ordered Ba4BeGe0.5Si2.5B2O14 (P1, #1)
functional: ML-r2SCAN
static dielectric constant: 10

La3 O12 Sc3 Tl2 (Imm2, #44)
functional: ML-r2SCAN
static dielectric constant: 23

Cd1 Rb2 S2 Se1 Sn1 Te1 (P1, #1)
functional: ML-r2SCANh
static dielectric constant: 8

Ta2Co2Cu5F24 (C2/m)
functional: ML-r2SCAN+U+rVV10 and HSE06
static dielectric constant: 7

MgBeSe2 (Cm)
functional: ML-r2SCAN and r2SCAN+rVV10
static dielectric constant: 7

B4 O12 Pb3 (R-3, #148)
functional: ML-HSE06
static dielectric constant: 13

Bi1 Nb1 O4 (Pnc2, #30)
functional: ML-r2SCAN
static dielectric constant: 46

Bi4 O7 (P-1, #2)
functional: ML-HSE06
static dielectric constant: 36